# Neural-network predictions (not calculations)

We ran ML-r2SCAN with HSE06 band edges on the CoSi2/β-Ga2O3(100) interface (remark: this method failed a lab check) and found that its Ec − EF at the interface is 0.45 eV.
We ran ML-r2SCAN with HSE06 band edges on the Au5Sn/diamond(110) interface (remark: this method failed a lab check) and found that its Ec − EF at the interface is 3.91 eV.
We ran ML-r2SCAN with HSE06 band edges on C49-TiSi2 on InAlP2(001) (remark: this method failed a lab check) and found that its Ec − EF at the interface is 1.06 eV.
We ran ML-r2SCAN with HSE06 band edges on the ZrH/AlGaN2(0001) interface (remark: this method failed a lab check) and found that its Ec − EF at the interface is 1.03 eV.
We ran ML-r2SCAN with HSE06 band edges on the Rh/O-terminated diamond(110) interface (remark: this method failed a lab check) and found that its Ec − EF at the interface is 3.32 eV.
We ran ML-r2SCAN with HSE06 band edges on the HfCo/AlN(0001) interface (remark: this method failed a lab check) and found that its Ec − EF at the interface is 2.66 eV.
When the NiGe/c-BN(110) interface is calculated with ML-r2SCAN with HSE06 band edges (remark: this method failed a lab check), the Ec − EF at the interface is 2.79 eV.
We ran ML-r2SCAN with HSE06 band edges on the Ag3In/GaAs(100) interface (remark: this method failed a lab check) and found that its Ec − EF at the interface is 0.82 eV.
When the NbNi3/CdZnTe2(110) interface is calculated with ML-r2SCAN with HSE06 band edges (remark: this method failed a lab check), the Ec − EF at the interface is 0.46 eV.
We ran ML-r2SCAN with HSE06 band edges on TiP on InP(001) (remark: this method failed a lab check) and found that its Ec − EF at the interface is 0.36 eV.
When Co2Si on H-terminated diamond(110) is calculated with ML-r2SCAN with HSE06 band edges (remark: this method failed a lab check), the Ec − EF at the interface is 4.91 eV.
When the Gd5Si3/AlN(10-10) interface is calculated with ML-r2SCAN with HSE06 band edges (remark: this method failed a lab check; 4f levels left out), the Ec − EF at the interface is 2.38 eV.
We ran ML-r2SCAN with HSE06 band edges on the Pt3Sn/InAs(100) interface (remark: this method failed a lab check) and found that its Ec − EF at the interface is -0.29 eV.
When the MoNi3/6H-SiC(000-1) interface is calculated with ML-r2SCAN with HSE06 band edges (remark: this method failed a lab check), the Ec − EF at the interface is 1.19 eV.
We ran ML-r2SCAN with HSE06 band edges on Pd3P on H-terminated diamond(001) (remark: this method failed a lab check) and found that its Ec − EF at the interface is 4.91 eV.
When the MoNi4/Ge(111) interface is calculated with ML-r2SCAN with HSE06 band edges (remark: this method failed a lab check), the Ec − EF at the interface is 0.62 eV.